# Output of a DFT surrogate for known or invented materials

Within ML-r2SCAN, quasi-harmonic to first order, La2Ga2Si3 in C2/m is found to have a mean linear thermal expansion coefficient at room temperature from r2SCAN of 11.5 ppm/K. Within ML-r2SCAN and r2SCAN+rVV10, Cu2HfSSeTe in P-1 is found to have a static relative permittivity of 14.6. Within ML-r²SCAN, KS3AuN3 in C2/c is found to have an electron band mass of 1.95 mₑ. Within ML-RPBE, a (100)-oriented surface of B2Ru5SnTa2 in P4/mbm is found to have a H adsorption energy (RPBE) of -0.75 eV. V3Cr on amorphous HfO2 with 7 O/nm² between them was studied in ML-r²SCAN (remark: a learned potential made the glass; this method failed a lab check), where its eWF equals 4.14 eV. AgCoGa2Te4 in I-4 (at 300 K) was studied in ML-r2SCAN+rVV10, where its lattice contribution to thermal conductivity in the isotopically pure limit equals 4.0 W m⁻¹ K⁻¹. Within ML-r²SCAN, melt-quenched amorphous La2O3–Y2O3 (75 mol% La2O3, 25 mol% Y2O3) (remark: a learned potential made the glass) is found to have an ε(0) of 24.4. BiCa5Se5 in C2/m was studied in ML-r²SCAN, where its free-carrier plasma frequency equals 1.82 eV.